ML-r²SCAN gives In7AlO12 in C2/c (at 300 K) a heat-capacity-weighted anharmonic linewidth (% of frequency) of 1.76.

ML-r²SCAN gives monoclinic ordered AgBSe0.5S1.5 in C2, No. 5 (at a temperature of 300 K) a constant-volume heat capacity of 2.00 MJ/(m³ K).

ML-r²SCAN predicts that Lu3Pd2Ga9 in Immm has an interband contribution to ε_2 at 0.5 eV of 46.

ML-r2SCAN and r2SCAN+rVV10 gives triclinic SrSb2I12 in P-1, No. 2 a birefringence δ of 0.206.